Tl3InS2 (space group P31m), V_S[0] center, S-rich limit; ML-r2SCAN+rVV10; formation enthalpy 2.17 eV